> what's the room-temperature ML-estimated formation enthalpy of U1.2Ti1.8O6?
-3.5 eV/atom
> what's the room-temperature ML-estimated atomic volume of InPt2U?
18.94 Å³ per atom